ML-DD-RSH-CAM predicts that a Sb_Ge center in ordered BeGeAs1.5P0.5 [C2] (remark: further charges may be stable) has a (+1/0) CTL above the VBM of 1.30 eV.
ML-r²SCAN+rVV10 with HSE06 band edges gives a B_Sc center in BSc3Se6 [Cmc21] (remark: further charges may be stable) a (+1/0) CTL above the VBM of 0.16 eV.
ML-r²SCAN gives the (001) face of CdSnTe2 [I-42d] (from the bulk band edges) an IP of 4.75 eV.
ML-r²SCAN gives SmPt2Al [P63/mmc] (remark: 4f levels left out) an estimated band gap of 0.00 eV.